Machine-learning estimates, not calculations

[estimated HSE06] monoclinic ZrO2, F_O-In_Zr complex: complex binding energy with E_F at mid-gap = 0.48 eV
[ML-r2SCAN] Al2O3 in R-3c, Ba migration by the interstitial mechanism, corundum, charge +2: migration enthalpy = 3.37 eV
[ML-HSE06] 3C-SiC, Ca-on-C substitution and a single Sc atom replacing Si side by side: complex binding energy with E_F at the valence band's top = 2.6 eV
[ML-HSE06] zinc-blende InP, Mg on In's site next to Mo on In's site (remark: shallow levels aren't counted): ε(+2/+1) referenced to the valence band edge = 0.43 eV
[ML-r2SCAN] fcc Ir, Ag on Ir moving with a neighbouring V_Ir: migration barrier = 2.5 eV
[ML-predicted HSE06] monoclinic HfO2 in P21/c, extra Fe atom between lattice sites immediately neighbouring the Cu-on-Hf substitution: reaction energy gain for Cu_Hf(-2) + Fe_i(+1) → Cu_Hf–Fe_i(-1) = 2.17 eV
[ML-predicted HSE06] rutile SnO2, Ta substituting for Sn next to the Sn-on-O substitution: complex binding energy with E_F at the conduction band's bottom = 0.52 eV
[ML-predicted r2SCAN] orthorhombic YF3, vacancy-mediated S_F (V_F partner) with charge 0: migration barrier = 1.16 eV